These calculated values have been blurred a little, so none is exact.

For the association energy for neutral pair from neutral constituents (energy released on pairing) of the lithium–tin complex (Li_Zn–Sn_Ga) in GaInO4Zn (P2/m, alloy with ordered site occupancy), approximate HSE yields 3.4 eV.
Density functional theory with approximate r²SCAN puts the minimum energy found with respect to the nearest pair for charge -2 and defect–defect distance 4.37 Å for the zinc–zinc complex (Zn_Al–Zn_Al) in AlN at about -0.1 eV.
The approximate HSE result for the migration barrier height along [0 0 1] of Cu migration by the interstitial mechanism in Si2N2O (Cmc21, orthorhombic, charge 0, unpaired electrons: 1) is about 0.2 eV.
The segregation energy E_seg from the GaN interior that approximate HSE assigns to a substitutional Mg impurity (Al or Ga site) at the AlN/GaN(0001) interface (2D concentration of 2.85×10¹⁴ atoms per cm²) is -0.1 eV.
The approximate r²SCAN functional places the segregation energy E_seg from the GaN interior for a substitutional Fe impurity (Al or Ga site) at the AlN/GaN(0001) interface (2D concentration of 2.85×10¹⁴ atoms per cm²) at about -0.06 eV.
For the interfacial work of separation of a cubic CoSi2(110)/cubic Laves phase PrMg2(110) stack, approximate r2SCAN+rVV10 yields about 3.0 J m⁻².
Within approximate r2SCAN (Ansatz, unrelaxed, k points: 4), the E_seg (bulk → site) for substitutional B on Si site 2 (1 Zr and 3 Si neighbors) in layer 1 of the a-Zr0.50Si0.50/Si interface (sample 3) comes to about -0.4 eV.
For the change in n-type Schottky barrier height for Al at film void site 1 (neighbors Ti ×1, Ge ×2, Si ×1) in a-Ti0.50(Si,Ge)0.50/Si0.5Ge0.5 contact stack sample #11, the approximate HSE06 + spin-orbit coupling value is -0.2 eV.
According to approximate HSE, the segregation energy E_seg from the Si0.75Ge0.25 interior for interstitial bromine at the interface of silicon grown on (001)-oriented Si0.75Ge0.25 (2D concentration of 1.66×10¹⁴ atoms per cm²) (remark: the alloy is an ordered stand-in) equals about -0.01 eV.
The value we adopt for the approximate PBE0 transition level ε(+2/+3) measured from the VBM of the hafnium–vacancy complex (Hf_Al–V_N) in AlN is 0.5 eV.
Note on Sc on Al's site next to a vacancy of N in wurtzite AlN (P63mc): transition level ε(+2/+3) measured down from the CBM with approximate HSE is about 5.00 eV.
The value we adopt for the approximate HSE association energy for Ti_Hf⁺¹ + Zr_Hf⁰ ⇌ (Ti_Hf-Zr_Hf)⁺¹ (energy released on pairing) of Ti on Hf's site next to Zr on Hf's site in HfO2 (Pca21) is -0.1 eV.
In the case of the BiScO3–Sr0.5Pb0.5Hf0.5Ti0.5O3 heterointerface, coherently strained to (001)-oriented Sr0.5Pb0.5Hf0.5Ti0.5O3, the VBM of the first layer relative to the second layer from approximate dielectric-dependent hybrid + spin-orbit coupling is about 0.3 eV.
For the hole Schottky barrier for V4As3 on a CdSe(0001) substrate (remark: this method failed its lab check), the approximate r2SCAN with HSE06 band edges value is 1.30 eV.
When the fluorine–fluorine complex (F_O–F_O) in HfO4Si (I41/amd) (remark: F_O–F_O(0) has rearranged away from the named sites; the host may rearrange around F_O–F_O(0)) is treated with approximate HSE, the metastable transition level ε(-1/0) measured down from the CBM is 0.95 eV.
For the CBM of the film relative to the substrate for cubic KMgF3(110) with a rhombohedral Bi2Te3(0001) overlayer, the approximate r2SCAN+rVV10 with HSE06 band edges value is -4.28 eV.
Next is Ga on Cd's site next to P on Te's site in zinc-blende CdTe (F-43m), where approximate HSE puts the association energy for neutral pair from neutral constituents (energy released on pairing) at about 2.03 eV.
The short answer is that the approximate r²SCAN association energy for Be_Al⁻¹ + Ti_Al⁺¹ ⇌ (Be_Al-Ti_Al)⁰ (energy released on pairing) for Be on Al's site next to Ti on Al's site in wurtzite AlN (P63mc) is about 0.4 eV.
